Predictions of a model fitted to DFT for materials that may not exist (not calculations)

Formula, Symmetry, Theory, Result
Mg5V6Ga5Co2, R3m, ML-DFT-r2SCAN, largest local moment 1.64 μB
tetragonal DyPt2Ge2, "I4/mmm, no. 139", ML-DFT-r2SCAN, energy of the lowest plasmon mode 15.9 eV